Machine-learning estimates, not calculations

{"formula": "HfO2", "sg": "Pca21", "case": "substitutional Sr on the Hf site in the first coordination shell of the Co interstitial", "xc": "ML-estimated HSE06", "complex binding energy for total charge -2 [eV]": 0.44}